Estimated by a model fitted to DFT

Migration of the N_O–V_O pair in orthorhombic HfO2 (No. 29) (polar orthorhombic, charge state -1) was studied in estimated DFT (r2SCAN), where its migration barrier equals 2.55 eV.
Sn on Al's site next to a vacancy of Al in wurtzite AlN (P63mc) was studied in ML-predicted hybrid DFT (HSE06) (remark: shallow levels aren't counted), where its (−1/−2) thermodynamic transition level above the valence band edge equals 2.4 eV.
Within estimated hybrid DFT (HSE06), Be on Al's site next to Ge on Al's site in α-Al2O3 (R-3c) (remark: shallow levels aren't counted) is found to have a (+1/0) thermodynamic transition level above the valence band edge of 0.7 eV.
The Cl-Mn pair (Cl_i–Mn_i) in 4H-CSi was studied in ML-estimated hybrid DFT (HSE06), where its complex binding energy for (Cl_i-Mn_i) (q = 0) formed from Cl_i (q = -1) + Mn_i (q = +1) (energy cost of separating the pair) equals 1.5 eV.
Within ML-estimated hybrid DFT (HSE06), the Mn-Na pair (MnLa–NaLa) in rhombohedral perovskite AlLaO3 is found to have a complex binding energy for (Mn_La-Na_La) (q = -3) formed from Mn_La (q = -1) + Na_La (q = -2) (energy cost of separating the pair) of -0.17 eV.
Within surrogate hybrid DFT (HSE06), the Fe-Ga pair (Fe_Ga–Ga_i) in α-GaN is found to have a complex binding energy for n-type limit, E_F = E_c (energy cost of separating the pair) of 1.95 eV.